Approximate values: calculated results with some random noise added.

Modelling Al for Si in plane 2 (site 2, with 4 Si as neighbours) at a contact of amorphous Ti0.33Si0.67 on Si, sample 4 with approximate r²SCAN (VASP, relaxed), one finds that the segregation energy relative to the bulk is -0.5 eV.
The short answer is that the approximate HSE06 + SOC segregation energy relative to the bulk for Si-site Al at the junction of amorphous Ti0.50Si0.50 with Si (sample no. 7, layer 2, site no. 1, local environment: 1 Ti, 4 Si) is about -1.32 eV.
Property: segregation energy relative to the bulk; system: B for Ge in plane 2 (site 3, with 1 Ge and 3 Si as neighbours) at a contact of amorphous Ti0.33(Si,Ge)0.67 on Si0.5Ge0.5, sample 1; approximate HSE06 + SOC value: about -0.1 eV.
Our approximate r²SCAN (VASP, relaxed) estimate of the segregation energy relative to the bulk for the boron impurity occupying germanium site 3 in plane 3, surrounded by 2 Ge and 2 Si, at an amorphous Ti0.50(Si,Ge)0.50 contact on Si0.5Ge0.5 (sample 3) is about -0.29 eV.
Within the approximate r²SCAN (VASP, relaxed) approximation, the segregation energy relative to the bulk for substitutional Se on Si site 10 (7 Ni and 2 Si neighbors) in the film of the amorphous Ni0.50Si0.50/Si contact (sample 3) takes the value about -0.14 eV.
What does approximate r²SCAN (VASP, unrelaxed) give for the segregation energy relative to the bulk of the Sn-doped a-Ti0.62(Si,Ge)0.38/Si0.5Ge0.5 interface (sample 3, dopant on Si site 1 in layer 1, coordination 3 Ti + 2 Ge + 1 Si)? about -0.5 eV.
Approximate r²SCAN (VASP, relaxed) segregation energy relative to the bulk for As for Si in plane 5 (site 1, with 4 Si as neighbours) at a contact of amorphous Ti0.50Si0.50 on Si, wide sample 1: about -0.4 eV.
If you need the segregation energy relative to the bulk for a-Hf0.50Si0.50/Si interface model 4 with Sn_Si in plane 4 (site 1, 4 Si in the first shell), approximate r²SCAN (VASP, relaxed, force limit: 0.01) gives 0.27 eV.
Modelling a-Ti0.33Si0.67/Si interface model 1 with Ga_Si in plane 2 (site 1, 4 Si in the first shell) with approximate r²SCAN (VASP, relaxed), one finds that the segregation energy relative to the bulk is -0.87 eV.
Modelling Sb for Si in plane 2 (site 1, with 3 Ge and 1 Si as neighbours) at a contact of amorphous Ti0.50(Si,Ge)0.50 on Si0.5Ge0.5, sample 11 with approximate r²SCAN (VASP, relaxed, spin orbit: False), one finds that the segregation energy relative to the bulk is about -0.80 eV.
We consider a-Ni0.50Si0.50/Si interface model 4 with Ga_Si in plane 3 (site 3, 4 Si in the first shell), for which the approximate HSE06 (VASP, unrelaxed) segregation energy relative to the bulk is -0.1 eV.
Approximate r²SCAN (VASP, relaxed, force limit: 0.04, spin orbit: False) predicts the segregation energy relative to the bulk for Si-site Sn at the junction of amorphous Ti0.50Si0.50 with Si (sample no. 7, layer 1, site no. 1, local environment: 3 Ti, 3 Si) to be -0.22 eV.
Using approximate r²SCAN (Ansatz, unrelaxed, k points: 3), we find that the segregation energy relative to the bulk for a-Ti0.50Si0.50/Si (wide contact sample 1, dopant: P_Si, plane 5, site 8, NN: 4 Si) is about -0.26 eV.
